-- ML-estimated Debye temperature of AlS₂Pb is 179 kelvin